Values estimated by a neural network for possibly hypothetical materials (not calculations)

Within ML-r2SCAN+rVV10, CdGe2B4Au2O14(001) (No. 5) is found to have an ionization potential of 6.93 eV. Within ML-r2SCAN+rVV10, cubic TaN(100) covered by monoclinic Nb2O5(100), fit 2 (remark: this method failed a lab check) is found to have a work of separation of 2.27 J/m². Al11Y3 (No. 139) was studied in ML-r2SCAN, quasi-harmonic to first order, where its mean linear thermal expansion at 300 K by r2SCAN equals 14.0 10⁻⁶/K. Sn2Ru3ZrSr(001) (No. 129) was studied in ML-r2SCAN+rVV10, where its surface energy equals 0.44 J/m2.